Surrogate-model predictions

tantalum hemicarbide (0001) (P-3m1) grown on Ag2BaS2 (0001) (P-3m1) was studied in ML-estimated r2SCAN+rVV10 (remark: this method failed a lab check: work of separation), where its work of separation equals 2.12 J/m². Within ML-estimated r2SCAN+rVV10, P63/mmc Pr(0001) on R-3m Ba3P2O8(0001) (remark: this method failed a lab check: work of separation) is found to have a work of separation of 0.54 J/m². Within ML-estimated r2SCAN+rVV10, a platinum (111) coating on nickel monosilicide (210) (remark: this method has passed no lab check, and failed one on pairs that react) is found to have a work of separation of 3.96 J/m². titanium digermanide (010) (Fddd) grown on Rb2P3 (001) (Fmmm) was studied in ML-estimated r2SCAN+rVV10 (remark: this method failed a lab check: work of separation), where its work of separation equals 0.45 J/m². a hafnium (0001) coating on Sr-terminated strontium hafnate (010) was studied in ML-estimated r2SCAN+rVV10 (remark: this method failed a lab check: a work of adhesion's change between two substrates), where its work of separation equals 1.41 J/m². Within ML-estimated r2SCAN+rVV10, gallium nitride (11-20) (P63mc) grown on selenium dioxide (100) (P42/mbc) is found to have a work of separation of 0.6 J/m². Within ML-estimated r2SCAN+rVV10, tellurium (10-10) (P3121) grown on chromium nitride (100) (Fm-3m) is found to have a work of separation of 0.63 J/m². indium (001) (I4/mmm) grown on zirconium diboride (0001) (P6/mmm) was studied in ML-estimated r2SCAN+rVV10, where its work of separation equals 2.89 J/m². Within ML-estimated r2SCAN+rVV10, Fm-3m Al(111) on I4/mmm Mn2Au(001) is found to have a work of separation of 3.08 J/m². Within ML-estimated r2SCAN+rVV10, CoAl(110) on ZrO2(111) (baddeleyite structure) (remark: this method failed a lab check: a work of adhesion's change between two substrates) is found to have a work of separation of 1.28 J/m². Within ML-estimated r2SCAN+rVV10, carbon (0001) (P63/mmc) grown on chromium monoboride (111) (Cmcm) is found to have a work of separation of 0.24 J/m². Within ML-estimated r2SCAN+rVV10, Fm-3m CaS(100) on Fddd Sc2Te3(001) is found to have a work of separation of 0.46 J/m².